Values estimated by a neural network for real and hypothetical materials:

| Crystal | Symmetry | Case | Functional | Remark | Result |
|---|---|---|---|---|---|
| AgTaO<sub>3</sub> (silver tantalate) | #167 | - | ML-GW (G0W0 from HSE06) | - | predicted electronic band gap 3.9 eV |
| SrPd<sub>4</sub>Bi<sub>12</sub> | #204 | (100)-oriented surface | ML-r2SCAN+rVV10 | - | work function Φ 4.1 eV |
| MgCdAl2GeTe3 | Pc | carriers: holes | ML-HSE06 with spin-orbit coupling where it matters, averaged at 300 K, over all directions | - | average hole effective mass (HSE06) 0.5 m₀ |
| In<sub>0.5</sub>Al<sub>0.5</sub>As–In<sub>0.5625</sub>Al<sub>0.4375</sub>As heterointerface, (001) orientation, at the in-plane lattice constant of In<sub>0.375</sub>Al<sub>0.625</sub>As | - | - | ML-HSE06 with spin–orbit coupling | this method failed a lab check | E<sub>v</sub>(first layer) - E<sub>v</sub>(second layer) -0.1 eV |
| P<sub>5</sub>H<sub>6</sub>N<sub>2</sub>Se | #15 | - | ML-HSE06 | - | predicted electronic band gap 2.8 eV |
| Pnma MgB4(101) on F-43m BAs(110) | - | - | ML-r2SCAN+rVV10 with HSE06 band edges | - | E<sub>v</sub>(film) - E<sub>v</sub>(substrate) 0.7 eV |
| Li<sub>3</sub>CoSe<sub>5</sub> | #71 | neutral selenium vacancy defect (Vac<sub>Se</sub>), Se-rich | ML-r2SCAN+rVV10 | - | formation energy E<sub>f</sub> 0.4 eV |
| Rb2Li2Ce4Mn3GeS15 | P63/m | - | ML-HSE06 | - | predicted electronic band gap 1.3 eV |
| melt-quenched amorphous Ge<sub>0.17</sub>As<sub>0.24</sub>Te<sub>0.28</sub>Se<sub>0.31</sub> | - | - | ML-r2SCAN+rVV10 | a learned potential made the glass | Young's modulus E 18 GPa |
| CsLiZn<sub>2</sub>P<sub>2</sub> | #164 | (0001)-oriented surface | ML-r2SCAN+rVV10 | - | VBM depth below vacuum 1.2 eV |
| Ba<sub>2</sub>AuZn<sub>3</sub>Sn<sub>4</sub> | #115 | - | ML-r2SCAN | - | predicted electronic band gap 0.0 eV |
| chalcopyrite MgSiSb<sub>2</sub> | - | temperature: 300 | ML-r2SCAN | - | average LTC at 300 K excluding isotope scattering, from r2SCAN Boltzmann transport calculations 12 W/m-K |
| Ca<sub>5</sub>LuGe<sub>3</sub> | #44 | - | ML-r2SCAN | - | predicted electronic band gap 0.0 eV |
| Ba<sub>5</sub>CaNb<sub>2</sub>Ni<sub>2</sub>O<sub>13</sub> | #148 | - | ML-r2SCAN and HSE06 | - | high-frequency dielectric constant 4.2 |
| Sr<sub>3</sub>ZrO<sub>5</sub> | #12 | (10-1)-oriented surface, from the bulk band edges | ML-HSE06 | - | VBM depth below vacuum 4.8 eV |
| KMoP<sub>2</sub>O<sub>7</sub> | #14 | - | ML-HSE06 | - | high-frequency dielectric constant 2.8 |
| Ca<sub>4</sub>Te<sub>3</sub>SeF<sub>24</sub> | #5 | (31-1)-oriented surface | ML-r2SCAN | - | surface formation energy 0.2 J/m2 |
| tantalum triselenide (001)/xenon (111) Schottky contact | - | - | ML-r2SCAN+rVV10 with HSE06 band edges | this method failed a lab check | barrier height Φ<sub>Bn</sub> 4.3 eV |
| C<sub>11</sub>Sb<sub>9</sub>N<sub>3</sub>O<sub>2</sub>Se | #4 | - | ML-r2SCAN+rVV10 | - | m<sub>e</sub>* 0.8 m₀ |
| Ba<sub>3</sub>Na<sub>3</sub>CaAgAs<sub>4</sub> | #2 | - | ML-r2SCAN | - | high-frequency dielectric constant 8 |
| AgInS2 | Pna21 | interstitial H | an ML model of the study of a defect (r2SCAN, against HSE06's band edges) | further charges may be stable | defect formation energy E<sub>f</sub> (E<sub>F</sub> at midgap, most favorable chemical potentials) 1.0 eV |
| Hf<sub>2</sub>Ta<sub>2</sub>Co<sub>3</sub> | #166 | (10-17)-oriented surface | ML-RPBE | - | DFT (RPBE) adsorption energy for O* -2.6 eV |
| Zn<sub>3</sub>Al<sub>2</sub>S<sub>6</sub> | #5 | - | ML-HSE06 | - | predicted electronic band gap 3.8 eV |
| KVO<sub>3</sub> (potassium metavanadate) | #28 | (111)-oriented surface | an ML model of the study of adsorption in HSE06 (starting from r2SCAN's structures) | - | F adsorption energy (HSE06) 1.4 eV |
| Ba<sub>8</sub>PdN<sub>2</sub> | #12 | - | ML-r2SCAN+rVV10 | - | shear modulus 4.3 GPa |
| RhZn<sub>8</sub>Sn<sub>7</sub>Sb<sub>16</sub> | #82 | (103)-oriented surface | ML-r2SCAN | - | surface formation energy 0.6 J/m2 |
| SrAlON | Pca21 | (001) surface, from the bulk band edges | ML-r2SCAN | - | VBM depth below vacuum 4.2 eV |
| Pd (palladium) | #225 | dilute Ca dopant | ML-r2SCAN | - | enthalpy of solution from the pure element -1.9 eV |
| SrVO2(PO4) | P21/c | - | ML-r2SCAN | - | high-frequency dielectric constant 3.5 |
| DyCo(CN)<sub>6</sub> (dysprosium hexacyanocobaltate) | #194 | (10-10)-oriented surface, from the bulk band edges | ML-HSE06 | 4f levels left out | VBM depth below vacuum 8.7 eV |
| Y<sub>3</sub>Au<sub>2</sub>Zn<sub>4</sub> | #12 | - | ML-r2SCAN | - | room-temperature resistivity 36 μΩ-cm |
| In<sub>0.1875</sub>Al<sub>0.8125</sub>P–Al<sub>0.5</sub>Ga<sub>0.5</sub>As heterointerface, (001) orientation, at the in-plane lattice constant of AlAs | - | - | ML-HSE06 with spin–orbit coupling | this method failed a lab check | E<sub>v</sub>(first layer) - E<sub>v</sub>(second layer) -0.6 eV |